Q: What does ML-r2SCAN with HSE06's shift give for amorphous Hf57Ti28Zr15 oxide (remark: a learned potential made the glass; this method failed a lab check)?
A: The predicted Tauc gap is 4.33 eV.

Task: estimate the ML-r2SCAN with HSE06's shift result for amorphous GeTeS (atomic ratio Ge:Te:S = 34:47:19) (remark: a learned potential made the glass; this method failed a lab check).
Answer: predicted Tauc gap 0.65 eV

Task: estimate the ML-r2SCAN with HSE06's shift result for amorphous Si82Al13B5 oxide (remark: a learned potential made the glass; this method failed a lab check).
Answer: predicted Tauc gap 7.37 eV

Q: What does ML-r2SCAN with HSE06's shift give for amorphous SiTeS (atomic ratio Si:Te:S = 23:69:8) (remark: a learned potential made the glass; this method failed a lab check)?
A: The predicted Tauc gap is 0.90 eV.

Q: What does ML-r2SCAN with HSE06's shift give for amorphous Ta13.2Bi10.1La9.4Ga2.1O65.3 (remark: a learned potential made the glass; this method failed a lab check)?
A: The predicted Tauc gap is 4.06 eV.

Q: What does ML-r2SCAN with HSE06's shift give for amorphous Hf84Ta16 oxide (remark: a learned potential made the glass; this method failed a lab check)?
A: The predicted Tauc gap is 5.04 eV.

Task: estimate the ML-r2SCAN with HSE06's shift result for amorphous GeSeS (atomic ratio Ge:Se:S = 14:15:71) (remark: a learned potential made the glass; this method failed a lab check).
Answer: predicted Tauc gap 2.24 eV

Q: What does ML-r2SCAN with HSE06's shift give for amorphous BiSnGeS (atomic ratio Bi:Sn:Ge:S = 63:19:5:13) (remark: a learned potential made the glass; this method failed a lab check)?
A: The predicted Tauc gap is 0.48 eV.